None of the values below was calculated or measured; each is a machine-learned estimate of what the named method would yield. Some random noise has been added.

In the case of an interstitial hydrogen atom in the interfacial region of BaGe$_{6}$ (relaxed from COD 4341768)/Si(110) (remark: an idealized interface), the segregation energy per atom (most stable interface position minus a position inside the semiconductor) from ML-estimated r2SCAN is -0.8 eV.
Property: relaxed work of separation; system: Ag(111) in contact with Ru-terminated caesium chloride-structured RuSi(111) across an interface containing 6.8e14 fluorine atoms per square centimetre (remark: not checked against measurements); ML-estimated r2SCAN value: 0.8 J m⁻².
For reference, the ML-estimated r2SCAN work of separation after relaxation for Cu(111)/HfO$_{2}$(111) (baddeleyite type) with a sheet density of 1.0e15 boron atoms per cm² between film and substrate (remark: not checked against measurements) is about 0.73 J m⁻².
As for Ir(111) on Pt-terminated delafossite-structured PtCoO$_{2}$(0001) with hydrogen at a coverage of 3/4 ML trapped beneath the film (remark: not checked against measurements), the relaxed interfacial work of separation with ML-estimated r2SCAN comes out at 2.5 J m⁻².
For W(110) bonded to V-terminated A15-structured V$_{3}$Si(001) with hydrogen at a dose of 1.3e15 cm^-2 in between (remark: this method has passed no lab check, and failed one on pairs that react), the relaxed work of separation expected from ML-estimated r2SCAN+rVV10 is about 3.5 J m⁻².
